Estimates for ideal, clean interfaces

## Pna21 CdP2(100)/P-4m2 Ga2AsP(100) [zincblende (110)]
ML-estimated r2SCAN+rVV10 results
interface separation energy: 1 J/m^2